Properties predicted by machine learning for materials that may not exist

cubic Nb(100)/tetragonal Zr3Si(110) by ML-r2SCAN+rVV10 (remark: this method failed a lab check) -> work of separation W_sep 4.11 J/m²